Q: What does ML-DFT-r2SCAN give for orthorhombic InLaOTe2 in Aem2?
A: The electron effective mass is 0.39 m_e.

Q: What does an ML model of the study of adsorption in HSE06+D4 (starting from r²SCAN's structures) give for the (112) surface of CuTcO4 in Cmcm?
A: The adsorption energy of CO by HSE06+D4 is -0.70 eV.